Machine-learning estimates, not calculations

ZrSiSe(001) [P4/nmm]/PbS(100) [Fm3̄m] junction / surrogate r2SCAN+rVV10 (remark: this method failed a lab check: work of separation) / work of separation 0.3 J m⁻²
HoTl(110) [Pm3̄m]/Ti₃InN(110) [Pm3̄m] junction / surrogate r2SCAN+rVV10 / work of separation 3 J m⁻²
TiRu(111) [Pm3̄m]/MoSi₂(001) [I4/mmm] junction / surrogate r2SCAN+rVV10 / work of separation 4.9 J m⁻²
V₃B₄(001) [Immm]/ZnS(110) [F4̄3m] junction / surrogate r2SCAN+rVV10 (remark: this method failed a lab check: work of separation) / work of separation 1.8 J m⁻²
Sr₃V₂O₈(011̄5) [R3̄m]/PdS₂(001) [Pbca] junction / surrogate r2SCAN+rVV10 / work of separation 0.4 J m⁻²
Sn(101) [I4₁/amd]/MgB₂(101̄1) [P6/mmm] junction / surrogate r2SCAN+rVV10 / work of separation 1.4 J m⁻²
TaO₂(101) [P4₂/mnm]/Ti₂O(101̄0) [P3̄m1] junction / surrogate r2SCAN+rVV10 / work of separation 3.9 J m⁻²
P63/mmc Mg(10-10) on Pm-3m YbIn(111) / surrogate r2SCAN+rVV10 / work of separation 1.7 J m⁻²